According to ML-r2SCAN with HSE06's shift, a-La₀.₆₁Ta₀.₃₃Zr₀.₀₆O₁.₈₆ (remark: a learned potential made the glass; this method failed a lab check) has a predicted Tauc gap of 5.13 eV. According to ML-r2SCAN+rVV10, bilayer Cu2I(SH)3 (remark: this method failed a lab check) has a work of separation of 0.347 J/m². At the ML-HSE06 + SOC level, In₀.₁₂₅Al₀.₅Ga₀.₃₇₅N/Ga₀.₁₂₅Al₀.₈₇₅N (substrate: GaN(0001)) (remark: this method failed a lab check) shows an electron barrier from the first layer into the second of 0.96 eV. According to ML-PBEsol, NiBe3AlO5 (P1) has a formation energy of -2.44 eV/atom. According to ML-r2SCAN+rVV10, La₂TeS₂ (P3̄m1, no. 164) (remark: without LO-TO splitting) has a highest zone-center phonon of 261 cm-1. At the ML-r²SCAN level, amorphous Si54Pt46 oxide (remark: a learned potential made the glass) shows a static dielectric constant of 6.77. At the ML-r2SCAN+rVV10 with HSE06 band edges level, Na₂O(110) [Pn3̄m] with an orthorhombic Ag₂SiO₃(001) overlayer shows a valence offset (film less substrate) of -0.35 eV. According to ML-HSE06, Ba₂Sr₃Sc₅P₁₀ (Imm2, no. 44) has a predicted band gap of 0.00 eV.